Estimates from a network trained on simulations for materials that may not exist (not first-principles results)

a-Al0.5Zr0.5S1.07N0.46/indium phosphide interface by ML-r2SCAN with hybrid band edges (remark: a learned potential made the glass; this method failed a lab check) → conduction band offset (Al0.5Zr0.5S1.07N0.46 relative to InP) 1.40 eV
a-B0.5Ge0.5O1.07N0.46/4H-SiC interface by ML-r2SCAN with hybrid band edges (remark: a learned potential made the glass; this method failed a lab check) → conduction band offset (B0.5Ge0.5O1.07N0.46 relative to 4H-SiC) 1.50 eV
a-Ho0.8Sc0.2O1.5/gallium nitride interface by ML-r2SCAN with hybrid band edges (remark: a learned potential made the glass; this method failed a lab check; 4f levels left out) → conduction band offset (Ho0.8Sc0.2O1.5 relative to GaN) 1.38 eV
a-Sm0.5Si0.5O1.07N0.46/gallium nitride interface by ML-r2SCAN with hybrid band edges (remark: a learned potential made the glass; this method failed a lab check; 4f levels left out) → conduction band offset (Sm0.5Si0.5O1.07N0.46 relative to GaN) 2.01 eV
amorphous Zn0.9Hf0.1O1.1 on GaSb by ML-r2SCAN with hybrid band edges (remark: a learned potential made the glass; this method failed a lab check) → conduction band offset (Zn0.9Hf0.1O1.1 relative to GaSb) 0.04 eV
amorphous Ca0.9Ti0.1O1.1 on GaN by ML-r2SCAN with hybrid band edges (remark: a learned potential made the glass; this method failed a lab check) → conduction band offset (Ca0.9Ti0.1O1.1 relative to GaN) 1.29 eV
a-Nb0.9Hf0.1O2.45/SiGe interface by ML-r2SCAN with hybrid band edges (remark: a learned potential made the glass; this method failed a lab check) → conduction band offset (Nb0.9Hf0.1O2.45 relative to SiGe) 0.49 eV
a-Ga0.6Hf0.4O1.7/4H-SiC interface by ML-r2SCAN with hybrid band edges (remark: a learned potential made the glass; this method failed a lab check) → conduction band offset (Ga0.6Hf0.4O1.7 relative to 4H-SiC) -0.08 eV
a-Ga0.9Al0.1O1.5/Ga2AsP interface by ML-r2SCAN with hybrid band edges (remark: a learned potential made the glass; this method failed a lab check) → conduction band offset (Ga0.9Al0.1O1.5 relative to Ga2AsP) -0.33 eV
a-Hf0.5Zr0.5O1.45N0.36/InGaAs2 interface by ML-r2SCAN with hybrid band edges (remark: a learned potential made the glass; this method failed a lab check) → conduction band offset (Hf0.5Zr0.5O1.45N0.36 relative to InGaAs2) 2.08 eV
a-Si0.8Al0.2O1.9/indium antimonide interface by ML-r2SCAN with hybrid band edges (remark: a learned potential made the glass; this method failed a lab check) → conduction band offset (Si0.8Al0.2O1.9 relative to InSb) 4.80 eV
amorphous CaO on monolayer MoTe2 by ML-r2SCAN with hybrid band edges (remark: a learned potential made the glass; this method failed a lab check) → conduction band offset (CaO relative to MoTe2) 2.49 eV
a-Mg0.7Zr0.3O1.3/monolayer molybdenum disulfide interface by ML-r2SCAN with hybrid band edges (remark: a learned potential made the glass; this method failed a lab check) → conduction band offset (Mg0.7Zr0.3O1.3 relative to MoS2) 3.05 eV
amorphous Al0.6Hf0.4N1.13 on 4H-SiC by ML-r2SCAN with hybrid band edges (remark: a learned potential made the glass; this method failed a lab check) → conduction band offset (Al0.6Hf0.4N1.13 relative to 4H-SiC) -0.06 eV
a-Hf0.8Sn0.2O2/gallium nitride interface by ML-r2SCAN with hybrid band edges (remark: a learned potential made the glass; this method failed a lab check) → conduction band offset (Hf0.8Sn0.2O2 relative to GaN) 0.92 eV
amorphous Ga0.8Hf0.2O1.16N0.29 on Si by ML-r2SCAN with hybrid band edges (remark: a learned potential made the glass; this method failed a lab check) → conduction band offset (Ga0.8Hf0.2O1.16N0.29 relative to Si) -0.11 eV
a-Y0.9Fe0.1O1.5/monolayer molybdenum disulfide interface by ML-r2SCAN with hybrid band edges (remark: a learned potential made the glass; this method failed a lab check) → conduction band offset (Y0.9Fe0.1O1.5 relative to MoS2) 3.30 eV
amorphous Hf0.9Sc0.1O1.95 on monolayer WS2 by ML-r2SCAN with hybrid band edges (remark: a learned potential made the glass; this method failed a lab check) → conduction band offset (Hf0.9Sc0.1O1.95 relative to WS2) 1.96 eV
a-ZnO0.86N0.1/gallium nitride interface by ML-r2SCAN with hybrid band edges (remark: a learned potential made the glass; this method failed a lab check) → conduction band offset (Zn1O0.86N0.1 relative to GaN) -0.76 eV
a-Sc0.7Ga0.3O1.5/gallium nitride interface by ML-r2SCAN with hybrid band edges (remark: a learned potential made the glass; this method failed a lab check) → conduction band offset (Sc0.7Ga0.3O1.5 relative to GaN) 1.47 eV
a-Sm0.7Sr0.3O1.35/gallium nitride interface by ML-r2SCAN with hybrid band edges (remark: a learned potential made the glass; this method failed a lab check; 4f levels left out) → conduction band offset (Sm0.7Sr0.3O1.35 relative to GaN) 1.28 eV
amorphous Al0.8La0.2O1.5 on SiGe by ML-r2SCAN with hybrid band edges (remark: a learned potential made the glass; this method failed a lab check) → conduction band offset (Al0.8La0.2O1.5 relative to SiGe) 2.31 eV
amorphous Ti0.6Ta0.4O2.2 on Ga2AsSb by ML-r2SCAN with hybrid band edges (remark: a learned potential made the glass; this method failed a lab check) → conduction band offset (Ti0.6Ta0.4O2.2 relative to Ga2AsSb) 1.23 eV
a-Hf0.7Zr0.3O2/gallium nitride interface by ML-r2SCAN with hybrid band edges (remark: a learned potential made the glass; this method failed a lab check) → conduction band offset (Hf0.7Zr0.3O2 relative to GaN) 1.67 eV
a-Ho0.7Si0.3O1.41N0.16/4H-SiC interface by ML-r2SCAN with hybrid band edges (remark: a learned potential made the glass; this method failed a lab check; 4f levels left out) → conduction band offset (Ho0.7Si0.3O1.41N0.16 relative to 4H-SiC) 0.93 eV
a-Sc0.7Ga0.3O1.5/AlGaAs2 interface by ML-r2SCAN with hybrid band edges (remark: a learned potential made the glass; this method failed a lab check) → conduction band offset (Sc0.7Ga0.3O1.5 relative to AlGaAs2) 0.91 eV
a-Hf0.8Si0.2O2/4H-SiC interface by ML-r2SCAN with hybrid band edges (remark: a learned potential made the glass; this method failed a lab check) → conduction band offset (Hf0.8Si0.2O2 relative to 4H-SiC) 1.24 eV
amorphous Ta0.8Ge0.2O2.4 on monolayer WSe2 by ML-r2SCAN with hybrid band edges (remark: a learned potential made the glass; this method failed a lab check) → conduction band offset (Ta0.8Ge0.2O2.4 relative to WSe2) 0.32 eV
amorphous Mg0.9Sc0.1O1.1 on InP by ML-r2SCAN with hybrid band edges (remark: a learned potential made the glass; this method failed a lab check) → conduction band offset (Mg0.9Sc0.1O1.1 relative to InP) 2.19 eV
a-SrZnO2/monolayer molybdenum disulfide interface by ML-r2SCAN with hybrid band edges (remark: a learned potential made the glass; this method failed a lab check) → conduction band offset (SrZnO2 relative to MoS2) 2.37 eV
a-Sm0.6Al0.4O1.5/Si3Ge interface by ML-r2SCAN with hybrid band edges (remark: a learned potential made the glass; this method failed a lab check; 4f levels left out) → conduction band offset (Sm0.6Al0.4O1.5 relative to Si3Ge) 2.07 eV
amorphous Lu1O1.09N0.27 on GaAs by ML-r2SCAN with hybrid band edges (remark: a learned potential made the glass; this method failed a lab check) → conduction band offset (Lu1O1.09N0.27 relative to GaAs) 1.48 eV